Machine-learning estimates, not calculations

| Formula | Functional | Remark | Work of separation W_sep [J/m2] |
|---|---|---|---|
| rhombohedral CaCN2 (01-12)/tetragonal NiSi3P4 (102) | estimated r2SCAN+rVV10 | - | 1 |
| Ce (001)/Pd-terminated PdCoO2 (0001) | estimated r2SCAN+rVV10 | this method has passed no lab check, and failed one on pairs that react | 4.87 |
| R-3 ScCl3(0001) on P-3m1 MgI2(0001) | estimated r2SCAN+rVV10 | - | 0.17 |
| orthorhombic CoGe2 (111)/trigonal CaMg2Sb2 (0001) | estimated r2SCAN+rVV10 | this method failed a lab check: work of separation | 0.97 |
| B20 PdGa (110)/fcc Pt (100) | estimated r2SCAN+rVV10 | - | 4.41 |
| P63/mmc Nb2GaC(0001) on P6/mmm VB2(10-11) | estimated r2SCAN+rVV10 | - | 5.01 |
| fcc Au (110)/orthorhombic MgSiN2 (010) | estimated r2SCAN+rVV10 | this method failed a lab check: work of separation | 1.26 |
| fcc Cu (110)/rhombohedral Bi4Te3 (10-11) | estimated r2SCAN+rVV10 | this method failed a lab check: work of separation | 1.74 |